* CuYS2 (space group I-42d), (110) face, from the bulk band edges: ML-r²SCAN+rVV10 valence band maximum below the vacuum level 4.9 eV
* junction between In0.3125Al0.6875As and In0.4375Ga0.5625As0.125Sb0.875, coherently strained to (110)-oriented InP: ML-HSE06 + spin-orbit coupling (remark: this method failed a lab check) valence band step from the second layer to the first layer -1.3 eV
* junction between BiGaO3 and Ba0.5Sr0.5TiO3, coherently strained to (001)-oriented BiSc0.5In0.5O3: an ML model of a dielectric-dependent hybrid + spin-orbit coupling (remark: this method failed a lab check) valence band step from the second layer to the first layer 0.5 eV
* Rb3Sr2Cu2SeO12 (space group Pmn21): ML-r²SCAN formation energy from the elements -1.4 eV per atom
* cubic SrCl2 (111) on a cubic GaAs (100) substrate, fit 2: ML-r²SCAN+rVV10 (remark: this method failed a lab check) ideal work of separation 0.4 J/m^2
* Fm-3m NaF(100) on P213 OsSi(100): ML-r²SCAN+rVV10 with HSE06 band edges valence band step from the substrate to the film -5.5 eV
* NbHf7O16 (space group Cmmm), at 300 K: ML-r²SCAN lattice thermal conductivity without isotope scattering 12 W/mK
* a-HfO2–CdNb interface: ML-r²SCAN (remark: a learned potential made the glass; this method failed a lab check) eWF 3.7 eV
* MgMn12Al15Cu6 (space group Pmma), (001) surface: ML-RPBE DFT-RPBE adsorption energy E_ads of H -0.2 eV
* a-W20As6Sb23Te51 (at.%): ML-r²SCAN+rVV10 (remark: a learned potential made the glass) energy of formation 0.0 eV per atom
* junction between InAs0.6875P0.3125 and In0.125Al0.25Ga0.625As0.125Sb0.875, coherently strained to (001)-oriented ZnSe: ML-HSE06 + spin-orbit coupling (remark: this method failed a lab check) conduction band step from the first layer to the second layer 0.6 eV
* C3H4KN3OS3 (space group P-1), at 300 K: ML-r²SCAN lattice thermal conductivity without isotope scattering 1.0 W/mK